| compound | method | remark | ideal work of separation with unrelaxed surfaces [J m-2] |
|---|---|---|---|
| Sb3Tl on amorphous ZrO2 | ML-r2SCAN | a learned potential made the glass | 0.3 |
| LaNi on top of amorphous SiO2 | ML-r2SCAN | a learned potential made the glass | 2.2 |
| largely disordered PtZr on top of amorphous SiO2 | ML-r2SCAN | a learned potential made the glass | 2.7 |
| largely disordered GaPd on top of amorphous Al2O3 | ML-r2SCAN | a learned potential made the glass | 0.9 |